Surrogate-model predictions

compound & symmetry & case & method & remark & result \\
\hline
zinc-blende InP & F-43m & Be_In-In_i pair & ML-predicted HSE06 & - & complex binding energy, Be_In(-1) + In_i(+3) → Be_In–In_i(+2) 1.83 eV \\
germanium & - & Ti interstitial in charge state +3 & surrogate HSE06 & - & migration enthalpy 1.24 eV \\
bixbyite In2O3 & - & Cl_O-V_O complex & surrogate HSE06 & - & binding energy (positive if they attract) (Cl_O(+1) + v_O(+2) → Cl_O–v_O(+3)) -0.49 eV \\
4H-SiC & - & gallium substituting for silicon paired with a cobalt atom at an interstitial site & surrogate HSE06 & - & binding energy (positive if they attract) (between neutral defects) 3.05 eV \\
wurtzite ZnO & P63mc & H_i-Na_i complex & surrogate HSE06 & shallow levels aren't counted & +2/0 thermodynamic level (from VBM) 2.52 eV \\
α-Al2O3 & R-3c & Sn on Al's site next to W on Al's site & estimated HSE06 & - & neutral binding energy 0.86 eV \\
monoclinic Ga2O3 & - & C atom occupying an O site next to a Sc_Ga substitution & ML-predicted HSE06 & - & binding energy (positive if they attract) (C_O(0) + Sc_Ga(0) → C_O–Sc_Ga(0)) -0.63 eV \\
Y2O3 & Ia-3 & interstitial copper diffusion, bixbyite, charge +2 & ML-predicted HSE06 & - & migration barrier 0.93 eV \\